Predictions of a model fitted to DFT for possibly hypothetical materials (not calculations):

formula  symmetry  system  functional  E_surf [J/m2]
TaRhSi  F-43m, cubic  (110) slab  ML-r2SCAN meta-GGA  2.64
WP3  P-3m1, trigonal  (11-20) slab  ML-r2SCAN meta-GGA  1.42
Sr2NiF6  P42/mnm, tetragonal  (100) slab  ML-r²SCAN+U  0.54
ordered ZnSe0.5S0.5  P3m1, trigonal  (01-12) slab  ML-r²SCAN+rVV10  0.55
RbH  Fm-3m  (311) surface  ML-r2SCAN meta-GGA  0.24
HgHf2Se3Ta2O16  P1, triclinic  (2-11) slab  ML-r2SCAN meta-GGA  0.68
Mn2TeCl2  P63/mmc, hexagonal  (0001) slab  ML-r²SCAN+rVV10  0.12
Cu5Ir  Cmmm, orthorhombic  (101) slab  ML-r2SCAN meta-GGA  1.85
KSnSe2S  P-1, triclinic  (100) slab  ML-r²SCAN+rVV10  0.25
In2GeO2N2  Imma, orthorhombic  (101) slab  ML-r²SCAN+rVV10  1.46
AgInSSe  I212121, orthorhombic  (101) slab  ML-r2SCAN meta-GGA  0.39
Ti2VBN2  Cmcm, orthorhombic  (101) slab  ML-r2SCAN meta-GGA  2.00
Nb2CrRe  Fm-3m, cubic  (331) slab  ML-r2SCAN meta-GGA  2.97
Li4Sr3Si2N6  C2/m, monoclinic  (201) slab  ML-r2SCAN meta-GGA  0.93
Si2OPSF  Pca21, orthorhombic  (203) slab  ML-r²SCAN+rVV10  0.26
Ta2Sb  P-3m1, trigonal  (0001) slab  ML-r²SCAN+rVV10  0.41
MgRuAl2  Fm-3m  (111) surface  ML-DFT (PBEsol)  1.08
Zr3F  P42/n, tetragonal  (110) slab  ML-r²SCAN+rVV10  1.71
K5AlSe4  Pbca, orthorhombic  (110) slab  ML-r²SCAN+rVV10  0.33
KBe4P3  R-3m, rhombohedral  (10-14) slab  ML-r²SCAN+rVV10  0.55
MgHf2ZrN4  Pmm2, orthorhombic  (001) slab  ML-r2SCAN meta-GGA  1.57
Be2Zn6HgSe6S3  I4/mmm  (001) surface  ML-r²SCAN+rVV10  0.60
Na2AgTaS4  Fddd, orthorhombic  (012) slab  ML-r²SCAN+rVV10  0.34
BaSrHfS4  I4mm  (100) surface  ML-r²SCAN+rVV10  0.67